Estimates for ideal, clean interfaces

| compound | theory | remark | W_sep [J/m2] |
|---|---|---|---|
| Ag2F (10-10) on top of Sr2Ta2O7 (010) | surrogate r2SCAN+rVV10 | this method failed a lab check: work of separation | 0.96 |
| Ta2C (01-11) on top of TaRu (101) | surrogate r2SCAN+rVV10 | - | 4.36 |